Surrogate-model predictions

monoclinic HfO2 [P21/c], Si on Hf's site next to interstitial Li | surrogate HSE (remark: shallow levels aren't counted) | (+/0) donor level above the valence band 4.52 eV
4H-SiC [P6_3mc, No. 186], B atom occupying a Si lattice site adjacent to a H atom occupying a Si lattice site | ML-HSE (remark: shallow levels aren't counted) | (−/2−) double acceptor level above the valence band 1.2 eV
Si, substitutional Zn adjacent to Mn at an interstitial site | surrogate HSE (remark: shallow levels aren't counted) | (+/0) donor level above the valence band 0.43 eV
InP, F atom occupying a P lattice site adjacent to a P-on-In antisite | estimated HSE (remark: shallow levels aren't counted) | (2+/+) double donor level above the valence band 0.97 eV